Estimated by a model fitted to DFT

monoclinic ZrO2, Ge on Zr's site next to interstitial Cu / ML-estimated HSE06 / binding energy for E_F pinned at the host's own trapped hole's level 0.19 eV
wurtzite GaN, nearest-neighbor pair of S replacing a N atom and Mn in place of one Ga atom / surrogate HSE06 / complex binding energy, Mn_Ga(-1) + S_N(+1) → Mn_Ga–S_N(0) 0.85 eV